Learned estimates of DFT results for real and hypothetical materials (not calculations):

[ML-PBEsol + spin-orbit coupling] YNi2Ge12Pt2 (P-42m): bulk resistivity at room temperature = 65 μΩ-cm